Learned estimates of DFT results for possibly hypothetical materials (not calculations):

Formula; Theory; Remark; Work of separation W_sep [J/m^2]
Ta2C (0001) (P-3m1)/LuNiSb (110) (F-43m) interface; ML-r²SCAN+rVV10; this method failed a lab check; 3.45
I4/mmm Gd2BiO2(101) on Pm-3m Sr3SnO(110); ML-r²SCAN+rVV10; this method failed a lab check; 1.17
CoGa3 (100) (P42/mnm)/Cu (100) (Fm-3m) interface, coincidence cell 3; ML-r²SCAN+rVV10; this method failed a lab check; 2.77
AlAs (110) (F-43m)/ZnTe (110) (F-43m) interface, coincidence cell 2; ML-r²SCAN+rVV10; this method failed a lab check; 0.86